Rough figures, taken from calculations and perturbed at random.

At the approximate HSE06 level, the E_bind (isolated defects minus complex) for EF = Ev + Eg/2 for the Nb_Hf-S_O associate in monoclinic HfO2 (remark: a level of Nb_Hf–S_O may be missing) is about -0.2 eV.
Approximate HSE06 metastable donor ionization energy (+/0) for Mg on Hf's site next to interstitial H in HfO2 (Pca21) (remark: the host may rearrange around Mg_Hf–H_i(+1)): about 4.86 eV.
For Sc on Hf's site next to Si on Hf's site in HfZrO4 (Pc, an ordered alloy) (remark: some electrons of Sc_Hf–Si_Hf(-2) may be the host's own; some electrons of Sc_Hf–Si_Hf(-3) may be the host's own), we find the approximate r2SCAN transition level ε(2-/3-) measured from the VBM to be about 4.67 eV.
Going by approximate HSE06 with spin–orbit coupling, the ΔEv (Al0.1875Ga0.8125N relative to AlN) for the Al0.1875Ga0.8125N/AlN interface (substrate: AlN(0001)) (remark: this method failed a lab check: barrier for holes) should be about 0.9 eV.
This section concerns the V_Mo defect in 2H-MoS2, whose acceptor ionization energy (0/-) in approximate r2SCAN is about 0.15 eV.
Here the segregation energy ΔE_seg vs. bulk for an amorphous Ti0.50Si0.50 contact on Si (wide sample 10) with Ga in place of the Si atom at site 10 in the film (adjacent to 4 Ti and 3 Si) is given by approximate HSE06 with spin–orbit coupling as about -1.3 eV.
Note on calcium hopping between interstitial positions in wurtzite BeO (+2 charge state) (remark: r2SCAN's barrier changed by +0.30 eV from the smaller supercell to the larger, so it may not be converged in the cell's size): upper limit on E_mig for 3D diffusion with approximate r2SCAN is 2.1 eV.
